crystal & space group & functional & result \\
\hline
Cs$_{2}$BaCa$_{2}$YF$_{11}$ & I4$_{1}$/a & ML-r2SCAN & electronic contribution to the dielectric constant 2.22 \\
Ca$_{2}$MnO$_{4}$ & Pbam & ML-HSE06 & electronic contribution to the dielectric constant 4.56 \\
Ta2O5 & P4 & ML-r2SCAN & r2SCAN-calculated ε$_{inf}$ 4.90 \\
ZnO2 & I4/mmm & ML-r2SCAN & r2SCAN-calculated ε$_{inf}$ 3.97 \\
Ag$_{3}$VO$_{4}$ & P$\bar{4}$3n & ML-HSE06 & electronic contribution to the dielectric constant 4.52 \\
In3GaO6 & Cm & ML-PBE0 & electronic contribution to the dielectric constant 3.98 \\
Rb$_{2}$YReN$_{4}$ & Pc & ML-r2SCAN & electronic contribution to the dielectric constant 4.36 \\
HgZr$_{2}$O$_{5}$ & Cmcm & ML-HSE06 & electronic contribution to the dielectric constant 4.02 \\
Tm$_{6}$SnS$_{11}$ & P1 & ML-r2SCAN & electronic contribution to the dielectric constant 6.56 \\
PtGa$_{2}$O$_{5}$ & C2/m & ML-r2SCAN & electronic contribution to the dielectric constant 4.61 \\
Li$_{6}$MnGeP$_{4}$ & P1 & ML-r2SCAN and r2SCAN+rVV10 & electronic contribution to the dielectric constant 8.5 \\
HC(NH$_{2}$)$_{2}$SnI$_{3}$ & Amm2 & ML-HSE06 & electronic contribution to the dielectric constant 5.99 \\
Sr$_{2}$MgP$_{4}$ & Fdd2 & ML-r2SCAN and r2SCAN+rVV10 & electronic contribution to the dielectric constant 8.2 \\
CsInFePH$_{2}$O$_{6}$ & I$\bar{4}$m2 & ML-HSE06 & electronic contribution to the dielectric constant 3.16 \\
Ca4Gd4Ti4Ta3NbO28 & P2/m & ML-HSE06 & electronic contribution to the dielectric constant 4.70 \\
Rb$_{2}$NaTaS$_{4}$ & Fmm2 & ML-r2SCAN & r2SCAN-calculated ε$_{inf}$ 3.50 \\